Neural-network predictions for known or invented materials.

ML-hybrid DFT (HSE06) predicts that a (2-1-11)-oriented surface of KTi2SbO6 in P-3 (from the bulk band edges) has an ionization potential (IP) of 6.47 eV.
an ML model of the study of adsorption in HSE06 (starting from r2SCAN+rVV10's structures) gives a (-2 1 1)-oriented surface of KRbTiAl2P4 in P1 an E_ads(O) from HSE06 of -0.67 eV.
ML-DFT (r2SCAN) gives Y4FeNiGe2 in Pm a bulk elastic modulus of 76 GPa.
ML-hybrid DFT (HSE06) predicts that C substituting for O in LiPrO2 in P21/c (remark: further charges may be stable; 4f levels left out) has a trap level Et − Ev (0/-) of 2.80 eV.